According to ML-r2SCAN, rhombohedral Ta₁₀Ti₅C₃N₁₀O₂ (R3̄m) has an energy of formation of -1.50 eV/atom. According to ML-r2SCAN, monoclinic CeBiO₂S (P2₁/m) has a shear modulus of 30.6 GPa. At the ML-r2SCAN level, a (213̄4)-oriented surface of rhombohedral Yb₆AsO₁₂ (R3̄) shows a surface energy of 1.08 J/m2. At the ML-r²SCAN+U level, Ba2SrFe2S6 (I4/mmm) (remark: without LO-TO splitting) shows a top optical phonon of 375 cm-1. At the ML-HSE06 on a learned potential's paths level, Li hopping between interstitial positions in alpha-Li₂O (ion charge: 1, path: the easiest) shows a migration barrier of 0.54 eV. At the ML-r²SCAN+D4 level, rhombohedral Ce₂As₂S₃ (R3̄m) shows an energy of formation of -1.61 eV/atom. At the ML-r²SCAN on a learned potential's paths level, O vacancy (v_O) diffusion in rhombohedral BiScO₃ (R3̄c) (ion charge: -2, path: the easiest) shows a migration barrier of 0.62 eV. At the ML-r2SCAN level, tetragonal Hf₆Sn₂N (I4/mmm) shows a predicted band gap of 0.00 eV.